Estimates for ideal, clean interfaces

Ni3Si(100) grown on Li(110) by estimated r²SCAN+rVV10 -> separation work 2.54 J/m^2
NbRu(111) grown on Cr3C2(001) by estimated r²SCAN+rVV10 -> separation work 4.59 J/m^2
Pt(001) in contact with Ta2B(101) by estimated r²SCAN+rVV10 (remark: this method has passed no lab check, and failed one on pairs that react) -> ideal work of separation (W_sep) 5.97 J/m^2
YNi2(111) grown on AlF3(10-11) by estimated r²SCAN+rVV10 (remark: this method failed a lab check: work of separation) -> separation work 1.89 J/m^2
P63/mmc Co(10-10) on Cmcm CaAg(001) by estimated r²SCAN+rVV10 -> separation work 2.45 J/m^2